Output of a DFT surrogate for real and hypothetical materials (not calculations).

Within ML-HSE06 hybrid DFT, Mg on Cu's site in AgCuGeSe3 (space group Cc) (remark: further charges may be stable) is found to have a (0/-1) charge transition level above the VBM of 0.6 eV. A N substitutional on Te in Mg₂TeSe (space group #8) was studied in ML-r²SCAN+rVV10 with HSE06 band edges (remark: further charges may be stable), where its (0/-1) charge transition level above the VBM equals 0.5 eV. Se vacancy in Cu2CdGeSeS3 (space group Cm) was studied in ML-HSE06 hybrid DFT (remark: further charges may be stable), where its (0/-1) charge transition level above the VBM equals 1.4 eV. A Se vacancy in silicon(IV) selenide (space group #14) was studied in ML-HSE06 hybrid DFT (remark: further charges may be stable), where its (0/-1) charge transition level above the VBM equals 2.8 eV. Within ML-HSE06 hybrid DFT, a N substitutional on Se in Sr₅SnSe₆ (space group #12) (remark: further charges may be stable) is found to have a (0/-1) charge transition level above the VBM of 0.7 eV. A Ge substitutional on Si in HgSi₂ (space group #33) was studied in ML-r²SCAN with HSE06 band edges (remark: further charges may be stable), where its (0/-1) charge transition level above the VBM equals 1.2 eV. Li on Mg's site in MgCdSn2As4 (space group I-4) was studied in ML-DD-RSH-CAM (remark: further charges may be stable), where its (0/-1) charge transition level above the VBM equals 0.0 eV. C on As's site in Ga2AsP (space group R3m) was studied in ML-HSE06 hybrid DFT (remark: further charges may be stable), where its (0/-1) charge transition level above the VBM equals 0.0 eV. A N substitutional on O in HfSnO₄ (space group #65) was studied in ML-r²SCAN with HSE06 band edges (remark: further charges may be stable), where its (0/-1) charge transition level above the VBM equals 2.3 eV. Within ML-HSE06 hybrid DFT, a Cr substitutional on Sn in Be₂Sn₂As₃P (space group #5) (remark: further charges may be stable) is found to have a (0/-1) charge transition level above the VBM of 0.4 eV. Within ML-r²SCAN with HSE06 band edges, W on Cs's site in Cs2CeW3O12 (space group R-3m) (remark: further charges may be stable) is found to have a (0/-1) charge transition level above the VBM of 3.1 eV. A Si substitutional on vanadium in Fe₃VSe₄ (space group #81) was studied in ML-HSE06 hybrid DFT (remark: further charges may be stable), where its (0/-1) charge transition level above the VBM equals 1.1 eV. Within ML-HSE06 hybrid DFT, B on In's site in InGa2Sb3 (space group Cc) (remark: further charges may be stable) is found to have a (0/-1) charge transition level above the VBM of 0.7 eV. Within ML-r²SCAN with HSE06 band edges, a C substitutional on Cr in Mn₂CrS₃ (space group #72) (remark: further charges may be stable) is found to have a (0/-1) charge transition level above the VBM of 1.6 eV. Within ML-HSE06 hybrid DFT, a Nb substitutional on Zr in SrZr₄(PO₄)₆ (space group #148) (remark: further charges may be stable) is found to have a (0/-1) charge transition level above the VBM of 5.0 eV. A Ba substitutional on K in K₂Li₇Mg₂TcO₁₀ (space group #5) was studied in ML-HSE06 hybrid DFT (remark: further charges may be stable), where its (0/-1) charge transition level above the VBM equals 3.1 eV.